Estimates, from a fitted model

# ML-estimated modulus of compression [GPa]; ML-estimated Debye temperature [kelvin]; ML-estimated mean atomic volume [Å³]
hafnium lead chloride (HfPbCl6) is 18.9 150 28.0
Eu(FeS2)2 is 48.5 260 20.3
K0.9Na1.1CaC2O6 is 49.0 419 12.87
InSeBr is 19.9 147 30.2
TmTlZnTeS2 is 36.9 192 26.0
KMnP2O7 is 44.0 397 13.19
barium yttrium oxide (Ba11Y14O32) is 108 390 16.93
lithium aluminum sulfide (LiAlS2) is 50 420 19.69
barium antimonide (BaSb3) is 30.7 172 34.1
DySbO4 is 162 422 12.74
intermetallic Fe0.17Pt0.83 is 260 259 14.67
Zn(ClO3)2 is 20.9 272 14.31
orthorhombic rubidium silicide (Rb4Si24) [#63] is 80 450 20.4
barium arsenide (Ba3As2) is 33.5 175 36.7
Ba2SrTmCu is 17.6 131 42.0
Al0.4Fe0.6O2H is 154 694 8.35
tetragonal Sr2VCu2Se2O2 [#139] is 73 251 16.78
CrTeBr is 19.5 194 26.4
Br2O5 is 17.1 222 15.94
SrSi3 [Pm-3m] is 62 419 20.1
potassium thulium antimonide (K9TmSb4) is 17.1 171 39.3
rhombohedral SiNiF6 [#148] is 40.0 494 11.08
Ru0.8C0.2 [P63/mmc] is 313 450 12.11
CoOSi2Zr2 is 178 491 14.21
intermetallic Ga2SnPd2 is 111 249 17.43
potassium manganese sulfide (K3Mn2S4) is 27.8 248 25.8
europium calcium oxide (EuCaO3) is 121 407 14.07
Cs0.9Sr0.1F is 25.5 175 27.0
orthorhombic RbBrF4 [#71] is 15.3 166 18.90
Ca(HS)2 is 20.8 283 18.38
KEu(CoAs)4 is 47.0 241 18.35
NdMnAsO0.97F0.03 is 74 287 18.38